Surrogate-model predictions

surrogate HSE06 run on baddeleyite-type HfO2, Ta_Hf-Be_Hf associate (remark: shallow levels aren't counted) finished: (-/2-) charge transition level above the VBM = 5.06 eV
ML-predicted HSE06 run on 4H-SiC, C_i-Au_Si associate finished: pairing energy for Au_Si^{2-} + C_i^{0} ⇌ (Au_Si–C_i)^{2-} (> 0 is attractive) = 2.03 eV